Surrogate-model predictions

We ran ML-predicted r2SCAN+rVV10 on I41/a HfGeO4(001) on Fm-3m NaH(100) and found that its W_sep is 0.67 J/m².